| Crystal | Symmetry | System | Theory | Remark | Trap level Et − Ev (+1/0) [eV] |
|---|---|---|---|---|---|
| Ba₂OTe | P4/nmm, tetragonal | O-site Cl (Cl_O) | ML-HSE06 | further charges may be stable | 2.6 |
| Ga₂BN₃ | Imm2, orthorhombic | antisite N on the B sublattice (N_B) | ML-r2SCAN with HSE06 band edges | further charges may be stable | 1.6 |
| La₂AsH₃ | C2/m, monoclinic | La interstitial (Laᵢ) | ML-r2SCAN with HSE06 band edges | further charges may be stable | 1.3 |
| GaZn₂AgO₄ | I4̄2m, tetragonal | H at an interstitial site (Hᵢ) | ML-r2SCAN with HSE06 band edges | further charges may be stable | 1.6 |
| Sc₃YO₆ | Ibca, orthorhombic | O interstitial (Oᵢ) | ML-HSE06 | further charges may be stable | 0.8 |
| SiO₂ | C2/c, monoclinic | Si-site N (N_Si) | ML-DD-RSH-CAM | further charges may be stable | 4.3 |
| ZrBaO₃ | Pm3̄m, cubic | O-site I (I_O) | ML-r2SCAN with HSE06 band edges | further charges may be stable | 4.5 |
| NaAl2GeAs | P3m1 | O on As's site | ML-DD-RSH-CAM | further charges may be stable | 0.7 |